Machine-learning estimates, not calculations

Calculations on Mg on C's site next to N on Si's site in 4H-SiC in P63mc with surrogate hybrid DFT (HSE06) (remark: shallow levels aren't counted) yield a transition level ε(+2/+1) measured from the VBM of 0.41 eV.

With surrogate hybrid DFT (HSE06), we obtain for Al_B-Co_i in hexagonal BN (remark: shallow levels aren't counted) a transition level ε(0/-1) measured from the VBM of 4.25 eV.

Calculations on Ga_Al-Na_Al in wurtzite AlN in P63mc with ML-hybrid DFT (HSE06) (remark: shallow levels aren't counted) yield a transition level ε(-1/-2) measured from the VBM of 1.77 eV.

Calculations on W_Ga-N_i in wurtzite GaN in P63mc with ML-hybrid DFT (HSE06) (remark: shallow levels aren't counted) yield a transition level ε(+2/+1) measured from the VBM of 1.56 eV.

Calculations on Mg_Zr-Se_O in monoclinic ZrO2 in P21/c with estimated hybrid DFT (HSE06) (remark: shallow levels aren't counted) yield a transition level ε(0/-2) measured from the VBM of 2.33 eV.

With surrogate hybrid DFT (HSE06), we obtain for Mg_Si-Sb_Si in α-quartz SiO2 in P3221 (remark: shallow levels aren't counted) a transition level ε(-1/-3) measured from the VBM of 6.53 eV.

Calculations on Zr on Hf's site next to interstitial Cr in monoclinic HfO2 in P21/c with ML-hybrid DFT (HSE06) (remark: shallow levels aren't counted) yield a transition level ε(+2/+1) measured from the VBM of 2.78 eV.

With estimated hybrid DFT (HSE06), we obtain for Ti_Al-Cu_i in α-Al2O3 (remark: shallow levels aren't counted) a transition level ε(+1/0) measured from the VBM of 5.34 eV.